# Learned estimates of DFT results for possibly hypothetical materials (not simulated directly)

Calculations on BiCa<sub>2</sub>SbO<sub>6</sub> (P2<sub>1</sub>, #4) (temperature: 300) with ML-r2SCAN meta-GGA yield a mean κ<sub>lat</sub> at 300 K with no phonon–isotope scattering (r2SCAN phonon BTE) of 2.25 W m-1 K-1.
Calculations on LiZn2GaS4 (P-1) (temperature: 300) with ML-r2SCAN meta-GGA yield a mean κ<sub>lat</sub> at 300 K with no phonon–isotope scattering (r2SCAN phonon BTE) of 12.7 W m-1 K-1.